These calculated values have been blurred a little, so none is exact.

System: an antifluorite Na2O(110)/monoclinic Sr2B2O5(001) heterostructure; functional: approximate r2SCAN+rVV10 with HSE06 band edges; CBO (Na2O relative to Sr2B2O5): -0.80 eV.
Modelling N on O's site next to interstitial H in hexagonal La2O3 (P-3m1) (remark: the host may rearrange around N_O–H_i(+6); N_O–H_i(+6) may not be converged; N_O–H_i(+5) may not be converged) with approximate r²SCAN, one finds that the (5+/6+) level relative to the valence band maximum is about 0.55 eV.
Modelling the Al0.3125In0.6875As/GaSb0.625As0.375 heterojunction on GaAs0.3125Sb0.6875(001) with approximate HSE06 + spin-orbit coupling, one finds that the CBO (GaAs0.375Sb0.625 relative to In0.6875Al0.3125As) is 0.18 eV.
The approximate r²SCAN functional places the (-/+) level relative to the valence band maximum for an O–N defect pair (O_i–N_i) in elemental silicon-I at 0.7 eV.
As for a N–F defect pair (N_O–F_O) in bixbyite scandium sesquioxide, the complex binding energy (energy cost of separating the pair) for F_O• + N_O• ⇌ (F_O–N_O)•• with approximate PBE0 comes out at -0.4 eV.
[approximate r²SCAN] The migration barrier for 3D diffusion for migration of the P interstitial in rhombohedral lanthanum aluminium oxide (singly negative) (remark: r2SCAN's barrier changed by -0.32 eV from the smaller supercell to the larger, so it may not be converged in the cell's size) is about 1.20 eV.
With exchange and correlation described by approximate HSE, the complex binding energy (energy cost of separating the pair) for P_C• + F_i′ ⇌ (P_C–F_i)× for a F–P defect pair (F_i–P_C) in 4H-carborundum (P6_3mc) is about 0.8 eV.
The (3-/2-) level relative to the valence band maximum obtained with approximate r²SCAN for Si on Al's site next to Zr on Al's site in alpha-Al2O3 (R-3c) (remark: some electrons of Si_Al–Zr_Al(-3) may be the host's own) is 6.40 eV.
Q: What is the approximate r2SCAN+rVV10 W_sep for a film of cubic FeRh(100) on orthorhombic Ba3P4(100) (remark: this method failed a lab check: work of separation)? A: 3.01 J/m^2.
The energy of segregation from the bulk for Ga substituting for Si in atomic plane 1 of the interface between amorphous Ti0.50(Si,Ge)0.50 and Si0.5Ge0.5 (site 1, coordinated by 2 Ge and 2 Si, sample 11), according to approximate r2SCAN (VASP, relaxed, k points: 6), is -0.20 eV.
The value we adopt for the approximate HSE energy for In-site substitution in the InP interior with respect to the main interfacial site of the Si-for-Al or Si-for-In substitution at the heterointerface of In0.5Al0.5As on (001)-oriented InP (1.43×10¹⁴ per cm²) is about 0.07 eV.
